formula; method; remark; formation energy [eV/atom]
melt-quenched amorphous As13Te77S10 (at.%); ML-r2SCAN+rVV10; a learned potential made the glass; 0.11